Note: every value here is a machine-learned estimate of the named method's result; none was calculated or measured. Some random noise has been added.

The ML-estimated r2SCAN prediction for the bulk-to-interface transfer energy (dopant energy at the best interface site minus that in the semiconductor) of the Zn interstitial at the interface of Ge(001) with an overlayer of LaS (relaxed from COD 1539531) (remark: an idealized interface) is -1.61 eV.
With ML-estimated HSE06, the interstitial trapping energy (energy before capture minus energy after, neutral charge states throughout) for the complex formed when one Ti atom in an interstitial position joins a complex of one vacancy and three P on adjoining lattice sites in Ge is 3.31 eV.
With ML-estimated r2SCAN, the relaxed separation work (lower of the values for leaving the impurity on the film or on the substrate) for the NiAl(110)-on-anti-rutile-type Ti2N(110) interface carrying F at a dose of 4.8e14 cm^-2 (remark: not checked against measurements) is about 0.4 J/m2.
At the ML-estimated HSE06 level, the defect binding energy (pair and separate parts all uncharged, positive means bound) for an extra C atom between lattice sites in the first coordination shell of an extra Pt atom between lattice sites in GaAs (F-43m) is 1.4 eV.
For a complex of the Be-on-Ge substitution and the Na-on-Ge substitution at nearest-neighbour separation in SiGe, ordered as zinc blende (the real alloy is random), the binding energy (separated minus paired, all defects neutral) expected from ML-estimated HSE06 is 1.0 eV.
In this work, the segregation energy (dopant energy at the best interface site minus that inside the semiconductor) for one Si atom in place of a host Ge atom at the junction of Ag and Ge(001) (remark: an idealized interface) at the ML-estimated r2SCAN level is 0.1 eV.
The ML-estimated r2SCAN value of the dopant segregation energy (positive if the dopant prefers the semiconductor interior to every interface site) for the Au interstitial placed at the CoSi-on-Si(111) interface (remark: an idealized interface) is about -2.78 eV.
The ML-estimated HSE06 data give the association energy (energy released on pairing, with all species neutral) for the nearest-neighbour pair of Ru on the Ge sublattice and the Sr-on-Si substitution in SiGe, ordered as zinc blende (the real alloy is random) as 1.97 eV.
The ML-estimated r2SCAN result for the work of adhesion (energy per area to part the interface into relaxed surfaces, leaving the impurity where the energy is lower) of Sb(0001) on YB6(111) (calcium hexaboride structure) with Mg at an areal density of 7.8 nm^-2 between them (remark: not checked against measurements) is 0.55 J/m2.
Based on ML-estimated HSE06, the pairing energy (isolated neutral defects minus neutral pair, positive if bound) for the Sb_Zn substitutional defect in the first coordination shell of the Sc_i defect in ZnS is estimated at 2.7 eV.
If ML-estimated r2SCAN is used for substitutional Mg at the interface of SiGe(001) with an overlayer of YGe (remark: an idealized interface), the resulting segregation energy (best interface site versus semiconductor bulk, negative values favour pile-up) is -1.2 eV.
[ML-estimated HSE06] The pair binding energy (neutral charge states, negative if unbound) for As on the N sublattice as a nearest neighbour of an extra Zn atom between lattice sites in BN (P63/mmc) is 1.6 eV.
The ML-estimated HSE06 data give the defect binding energy (pair and separate parts all uncharged, positive means bound) for a single Cl atom replacing S in the first coordination shell of the N_i defect in bulk 2H-WS2 as 0.16 eV.
Property: impurity-modified work of separation; system: the Ag(001)/In2O3(0001) (corundum structure) boundary decorated with Cl at 3.2 atoms per nm² (remark: not checked against measurements); ML-estimated r2SCAN value: 0.2 J/m².
The table lists the ML-estimated HSE06 neutral complex binding energy for a vacant lattice site and Sr substituting for Si side by side in Si as 3.14 eV.
